Surrogate-model predictions

polar orthorhombic HfO2, W on Hf's site next to Zr on Hf's site by ML-estimated HSE06 (remark: shallow levels aren't counted) -> 0/-1 thermodynamic level below the CBM 1.25 eV